compound; space group; system; functional; result
K₂InCl₃; P4₂/n; at 300 K; ML-r2SCAN+rVV10; phonon thermal conductivity of the isotopically pure crystal 0.56 W m-1 K-1
LiSrP; Pnma; at 300 K; ML-r2SCAN; phonon thermal conductivity of the isotopically pure crystal 3.23 W m-1 K-1
SbRhO₃; R3c; temperature: 300; ML-r2SCAN; isotopically pure average lattice thermal conductivity at 300 K (r2SCAN, BTE) 15.5 W m-1 K-1
WSb2O6; Aea2; at 300 K; ML-r2SCAN; phonon thermal conductivity of the isotopically pure crystal 2.28 W m-1 K-1